Properties predicted by machine learning for real and hypothetical materials (not simulated directly).

- CaAl$_4$Cu$_2$ (P4$_2$/mnm): ML-r2SCAN interband ε2 (2 eV) 29.6